Surrogate-model predictions for materials that may not exist (not first-principles results)

According to ML-r2SCAN, cubic LiPaS2 (space group #227) has a predicted band gap of 0.00 eV.